- neodymium nickel oxide (NdNiO2) in C2/m: ML-r2SCAN+U shear modulus 29.5 GPa
- lanthanum yttrium hafnium nitride (La2YHfN4) in P2/m: ML-r²SCAN predicted band gap 0.00 eV
- Mo-Pd compound MoPd3 in Pm-3m, V(Mo)× center, Mo-rich: ML-r²SCAN formation energy 0.33 eV
- TlAlBe4GdAsSe6 in R3m: ML-r2SCAN and r2SCAN+rVV10 static dielectric constant 13.9
- Ba0.5Ca0.5Zr0.75Hf0.25O3/BiInO3 interface (substrate: BaSn0.5Ti0.5O3(001)): an ML model of a dielectric-dependent hybrid with spin–orbit coupling (remark: this method failed a lab check) electron barrier from the first layer into the second -0.91 eV
- Cd5Mg5Te2Se8 in Pmc2_1: ML-HSE predicted band gap 1.98 eV
- B4AlP4 in I4/mmm: ML-r²SCAN formation energy -0.13 eV/atom
- La-Y-Rh compound LaYRh2 in Pmn2_1: ML-r²SCAN plasma frequency 2.19 eV
- Ti-V-Co-Ni compound TiV2Co2Ni in P4/nmm: ML-r²SCAN bulk modulus 187 GPa
- amorphous Ta68Ge24In8 oxide: ML-r2SCAN+rVV10 (remark: a learned potential made the glass) Young's modulus 85 GPa
- Mg-Sn-Bi compound Mg7Sn2Bi2 in P-4m2, temperature: 300: ML-r²SCAN mean lattice thermal conductivity with one isotope of each element at 300 K by the Boltzmann equation in r2SCAN 1.33 W/(m K)
- Mg3LaTe2 in C2/c, (10-1) surface: ML-r²SCAN work function 3.16 eV